Machine-learning estimates, not calculations

{"formula": "cubic In2O3", "case": "nearest-neighbor pair of a N atom at an interstitial site and Sn substituting for In", "xc": "estimated HSE06", "remark": "shallow levels aren't counted", "+3/+2 thermodynamic level below the CBM [eV]": 1.69}